crystal; space group; case; theory; remark; result
monoclinic CuTlSbSe3; P21/m; (010) surface plane; ML-r2SCAN+rVV10; -; work function 4.80 eV
BiGaO3/BaxPb1−xTiO3 (x = 0.5) heterojunction (substrate: SrTiO3(001)); -; -; an ML model of a dielectric-dependent hybrid with spin–orbit coupling; this method failed a lab check; hole barrier from the first layer into the second -0.08 eV
I4/mmm Na4OI2(001) on F-43m CdS(111)A; -; -; ML-r2SCAN+rVV10 with HSE06 band edges; -; valence offset (film less substrate) 0.26 eV
Pt alloyed with Sr (T = 500 K); -; -; ML-r2SCAN; -; free energy of segregation to grain boundaries -1.53 eV
GaSb/AlxGa1−xP (x = 0.0625) heterojunction (substrate: GaAs(001)); -; -; ML-HSE06 with spin–orbit coupling; this method failed a lab check; electron barrier from the first layer into the second -0.09 eV
Cu4As2O9; Pbam; (111) surface; ML-r2SCAN; -; adsorption energy of NH3 by r2SCAN -1.31 eV
rhombohedral AuCr2N; R3m; -; ML-r2SCAN; -; plasma frequency 2.67 eV
hexagonal perovskite MgBa3Sb2O9; -; (10-12) surface plane, from the bulk band edges; ML-r2SCAN; -; ionization energy 6.03 eV